Surrogate-model predictions

1. Pd(001)/TaC(001): ML-predicted r²SCAN+rVV10 (remark: this method has passed no lab check, and failed one on pairs that react) work of separation 3.32 J/m²
2. I4mm BaSrTi2O6(110) [perovskite (100)] grown on Pnma SrZrO3(101): ML-predicted r²SCAN+rVV10 work of separation 3.01 J/m²
3. I4/mcm Ta2Ni(110) on R3m GeTe(11-20): ML-predicted r²SCAN+rVV10 (remark: this method failed a lab check: work of separation) work of separation 3.18 J/m²
4. P-6m2 WC(11-20) on Pnma TiSi(210): ML-predicted r²SCAN+rVV10 work of separation 4.03 J/m²
5. I4/mcm Pt3Ge(101) grown on Fmmm Cs2P3(001): ML-predicted r²SCAN+rVV10 (remark: this method failed a lab check: work of separation) work of separation 0.53 J/m²
6. P6_3/mmc Ti2GaC(0001) grown on P6_3/mmc Tb(10-10): ML-predicted r²SCAN+rVV10 work of separation 2.88 J/m²
7. Fm-3m CdF2(111) grown on P6_3/mmc WS2(0001): ML-predicted r²SCAN+rVV10 work of separation 0.29 J/m²
8. Fd-3m SrPd2(111) grown on P6_3/mmc Nd(0001): ML-predicted r²SCAN+rVV10 work of separation 1.87 J/m²
9. Cmcm Nb2B3(010) grown on P4/nmm SrHCl(001): ML-predicted r²SCAN+rVV10 (remark: this method failed a lab check: work of separation) work of separation 0.48 J/m²
10. I4/mmm In(101) grown on I4_1/amd YSi2(001): ML-predicted r²SCAN+rVV10 work of separation 1.27 J/m²
11. Fm-3m HoS(100) grown on P4/nmm ZrSiS(001): ML-predicted r²SCAN+rVV10 work of separation 1.02 J/m²
12. P6_3mc CdS(0001)B grown on P6_3mc CdBr2(0001) [4H polytype]: ML-predicted r²SCAN+rVV10 work of separation 0.3 J/m²
13. AgMg(110) on NaTaO3(010) (orthorhombic perovskite structure): ML-predicted r²SCAN+rVV10 (remark: this method failed a lab check: a work of adhesion's change between two substrates) work of separation 0.73 J/m²
14. Pnma Pt2Ge3(201) grown on Im-3m Li(110): ML-predicted r²SCAN+rVV10 work of separation 2.27 J/m²
15. F-43m BAs(111)A grown on P6_3/mmc WSe2(0001): ML-predicted r²SCAN+rVV10 work of separation 0.36 J/m²
16. R-3m Sb(0001) on P63/mmc Zn(0001): ML-predicted r²SCAN+rVV10 work of separation 0.57 J/m²